ML-r2SCAN+rVV10 predicts that bilayer LiNb2Se4 (remark: this method failed a lab check) has a work of adhesion (Wad) of 0.383 J m⁻².
ML-r2SCAN meta-GGA predicts that a ZrIr₃/GaAs(110) Schottky junction has an interfacial energy of 0.62 J m⁻².